None of the values below was calculated or measured; each is a machine-learned estimate of what the named method would yield. Some random noise has been added.

According to ML-predicted HSE06, the neutral-pair binding energy (positive when the pair is more stable than its separate neutral parts) for the first-neighbour pair formed by a single Ba atom replacing Si and Hf at an interstitial site in SiGe, ordered as zinc blende (the real alloy is random) equals 2.5 eV.
With exchange and correlation described by ML-predicted r2SCAN, the work of separation for Ag(111) on LaInO3(010) (orthorhombic perovskite structure) with 0.71 ML of Si where the two meet (remark: not checked against measurements) is 0.7 J/m2.
The ML-predicted r2SCAN prediction for the best-site segregation energy (interface minus semiconductor interior) of the V3Pd/Ge(110) heterointerface hosting a single Ni interstitial (remark: an idealized interface) is about -1.4 eV.
Based on ML-predicted HSE06, the neutral binding energy (referenced to the two isolated neutral defects, positive if pairing is favoured) for substitutional As on the Te site next to an extra B atom between lattice sites in CdTe is estimated at about 2.27 eV.
[ML-predicted HSE06] The pair dissociation energy (energy needed to split the neutral pair into isolated neutral defects) for GaN (P63mc) with Br on the N sublattice sitting right next to Cu at a site normally held by Ga is 4.3 eV.
The ML-predicted HSE06 data give the pair binding energy (neutral charge states, negative if unbound) for substitutional Al paired with the B interstitial at nearest-neighbour distance in Ge (Fd-3m) as 0.9 eV.
Note that the ML-predicted HSE06 attachment energy (one extra neutral interstitial joining a neutral cluster, positive if bound) for the complex formed when one Mn atom in an interstitial position joins a vacancy decorated with two Bi on adjacent substitutional sites in silicon is 1.77 eV.
The ML-predicted r2SCAN+rVV10 relaxed interfacial work of separation for Sn(100)/Pd2Si(11-21) (Fe2P structure) with a sheet density of 5.6e14 C atoms per cm² between film and substrate (remark: this method has passed no lab check, and failed one on pairs that react) is 1.80 J/m².
As for a complex of one vacancy and one B and three P on adjoining lattice sites in germanium, the total complex binding energy (summed formation energies of the neutral constituents minus that of the neutral cluster) with ML-predicted HSE06 comes out at 4.5 eV.
If ML-predicted r2SCAN is used for the Mo_i defect at the interface that Si(110) forms with Cu (remark: an idealized interface), the resulting minimum segregation energy (interface minus semiconductor interior, at the most favourable site) is about -1.52 eV.
If you need the interstitial trapping energy (energy before capture minus energy after, neutral charge states throughout) for the B3V cluster in silicon with a single B interstitial attached, ML-predicted HSE06 gives 5.03 eV.
